These calculated values have been blurred a little, so none is exact

Within approximate HSE06, a Cl_C substitution in 3C-SiC is found to have a +3/+2 level below the conduction band minimum of 1.19 eV.